# Neural-network predictions

When Na₂ZnGe₂O₆ in C2/c, no. 15 is calculated with ML-r2SCAN + SOC, the valence spin splitting coefficient α is 0.000 eV Å.
When Bi(0001) in contact with YOF(0001) is calculated with ML-r2SCAN+rVV10, the spacing is 3.0 Å.
When Ba₁₀AlRu₄O₂₀ in I4/m, no. 87 is calculated with ML-r2SCAN, the spin polarisation at Fermi level is -98 %.
We ran ML-r2SCAN+rVV10 and r2SCAN on SrLaCuTeS2 in Cmcm and found that its electron polaron mass is 1.3 m_e.
When Tl₂AgUS₄ in P2/m, no. 10 is calculated with ML-r2SCAN+rVV10, the transverse sound speed is 1.5 km/s.
When Sc₂CuAl in Imm2, no. 44 is calculated with ML-r2SCAN, the interband ε2 (0.5 eV) is 50.
When Au₄GeSb in P1̄, no. 2 is calculated with ML-r2SCAN, the states at Fermi level is 0.32 per eV per atom.
We ran ML-r2SCAN and HSE06 on Ni₂ErRuO₆ in Fm3̄m, no. 225 and found that its highest polar longitudinal frequency is 735 cm-1.